Estimated by a model fitted to DFT

1. 2H-MoS2 [P63/mmc], Cu_Mo-Mn_Mo pair: ML-estimated HSE06 binding energy of the pair in charge state -2 0.59 eV
2. monoclinic HfO2 [P21/c], S on O's site next to interstitial Na: surrogate HSE06 reaction energy gain for S_O(+2) + Na_i(+1) → S_O–Na_i(+3) -0.24 eV
3. 4H-SiC, silicon replacing a carbon atom beside selenium at a silicon site: estimated HSE06 binding energy (positive if they attract) (between neutral defects) 1.24 eV
4. silicon, interstitial C beside substitutional P on the Si sublattice: ML-predicted HSE06 binding energy at E_F = mid-gap 0.42 eV
5. β-Ga2O3 [C2/m], first-neighbour pair formed by Mo on the Ga sublattice and Li occupying one Ga site: surrogate HSE06 complex binding energy, Li_Ga(-2) + Mo_Ga(+2) → Li_Ga–Mo_Ga(0) 1.9 eV
6. bulk hexagonal BN, complex of As in place of one N atom and an extra, interstitial C atom: ML-predicted HSE06 binding energy, neutral complex from neutral partners 1.63 eV
7. α-Al2O3 [R-3c], Te substituting for O with substitutional C on the O site as its nearest neighbour: ML-estimated HSE06 binding energy of the +6 complex 0.68 eV